At the ML-r²SCAN with HSE06 band edges level, a missing hydrogen atom (v_H) in C7H6ClNO (No. 14) (Δμ at the growth limit of lowest defect ΔHf) (remark: further charges may be stable) shows a formation energy with Fermi level in mid gap of 1.87 eV. At the ML-DFT-r2SCAN level, the Hf2LaO13Rh2Sb3Zn (010) surface (No. 2) shows an ionization energy of 4.60 eV. According to ML-DFT-HSE06, Ag3As2Ba (No. 12) has a predicted band gap of 0.00 eV. According to ML-r²SCAN+rVV10, a-TaTiWOx (Ta:Ti:W = 43:39:18) (remark: a learned potential made the glass) has a Young's modulus of 82 GPa. According to ML-r²SCAN+rVV10, Bi3HgS3Se4SnTl2 (No. 2) has an electron effective mass of 0.35 electron masses. According to ML-r²SCAN with HSE06's shift, amorphous Sb8Se46Te46 (remark: a learned potential made the glass; this method failed a lab check) has a predicted Tauc gap of 0.68 eV. According to ML-r²SCAN+U, Co4K2Mn2O21Ti4 (No. 5) has a shear modulus of 35.3 GPa. According to ML-DFT-r2SCAN, a neutral missing nitrogen atom (v_N) in N4Sc4Zr (No. 12) (under nitrogen-rich conditions) has a formation energy of 4.70 eV.